ML-r2SCAN gives orthorhombic Sr2Hf2Mg20NiAg6 [Cmmm, orthorhombic] an interband ε2 (3 eV) of 8. ML-r2SCAN predicts that monoclinic Ca12In9As3Pd2Au4 [C2/c, monoclinic] has an interband ε2 (3 eV) of 11. ML-r2SCAN predicts that tetragonal ZrSc2ZnC [P4/mmm, tetragonal] has an interband ε2 (3 eV) of 14. ML-r2SCAN predicts that monoclinic Sr3GeRuRh4 [P21/m, monoclinic] has an interband ε2 (3 eV) of 12.